# A fitted model's guesses for real and hypothetical materials (not calculations)

When Sm(HSiO2)3 (space group No. 160) is calculated with ML-r²SCAN, the high-frequency edge of the phonon DOS is 2442 cm^-1.
We ran ML-r2SCAN+U on Ba5Sb8Mn4O21 (space group No. 87) and found that its high-frequency edge of the phonon DOS is 739 cm^-1.
We ran ML-r²SCAN on Lu4N2Se3 (space group No. 12) and found that its high-frequency edge of the phonon DOS is 718 cm^-1.
When Y6ZrTl3Cu (space group No. 123) is calculated with ML-r²SCAN, the high-frequency edge of the phonon DOS is 176 cm^-1.